Read every value below as a machine-learned estimate of what the stated method would give, not as a calculation or measurement. Some random noise has been added.

If ML-r2SCAN+rVV10 is used for Pb(111)/Al-terminated 211 MAX-type Ti2AlC(0001) with carbon at an areal density of 11.0 nm^-2 between film and substrate (remark: this method has passed no lab check, and failed one on pairs that react), the resulting relaxed work of adhesion is 0.62 J m⁻².
Q: What is the ML-r²SCAN energy of segregation (dopant at the optimal interface site minus dopant in the semiconductor) for substitutional germanium at the interface of Er (hcp) on Si(100) (remark: an idealized interface)? A: about 0.2 eV.
The ML-r²SCAN functional places the dopant segregation energy (best interface site relative to the semiconductor interior, negative if the interface is preferred) for an interstitial silver atom at the interface that Si(111) forms with ScPt3 (relaxed from COD 1523300) (remark: an idealized interface) at -2.0 eV.
Next is the complex formed by substitutional Ni and an interstitial Ag atom in diamond-cubic germanium (Fd-3m), where ML-HSE06 puts the Eb (positive if bound) for neutral defects at 1.60 eV.
The predicted binding energy of the complex for neutral defects (positive means attraction) for an oxygen–phosphorus defect pair (OAs–PAs) in cubic GaAs, using ML-HSE06, is 0.15 eV.
For the Cr(110)/Si3N4(10-10) (β-silicon nitride type) interface after the addition of zirconium impurities at 1.1e15 cm⁻² (remark: not checked against measurements), we find the ML-r²SCAN work of adhesion (energy per area to part the interface into relaxed surfaces, leaving the impurity where the energy is lower) to be 3.0 J m⁻².
The value we adopt for the ML-r²SCAN work of separation (relaxed separated slabs minus the joined interface, per unit area, with the impurity on its preferred side) of Al(111) on antifluorite-type Li2O(111) with phosphorus at 11.1 atoms per nm² trapped beneath the film (remark: not checked against measurements) is about 0.18 J m⁻².
